K4Pr2Se3S4 (P2) by ML-r²SCAN+rVV10 → mh 1.07 m0
amorphous Ti0.64Te0.36O2 by ML-r²SCAN with HSE06's shift (remark: a learned potential made the glass; this method failed a lab check) → estimated Tauc gap 3.66 eV
ZrS3 monolayer contacted by ZrSiS by ML-r²SCAN+rVV10 → unrelaxed interfacial cleavage energy 0.31 J/m2
bcc La, dilute Sc solute by ML-DFT-r2SCAN → dissolution energy from the elemental solute 0.45 eV
Sn (I41/amd), dilute Ga solute by ML-DFT-r2SCAN → dissolution energy from the elemental solute 0.26 eV
amorphous Si17Ge17Te44Se22 by ML-r²SCAN+rVV10 (remark: a learned potential made the glass) → Young's modulus 17.5 GPa
amorphous Si0.61Ba0.24Zr0.15O1.76 by ML-r²SCAN+rVV10 (remark: a learned potential made the glass) → density 3.65 g/cc
Ti2Zr4C3N3 (P3m1) by ML-DFT-r2SCAN → G 181 GPa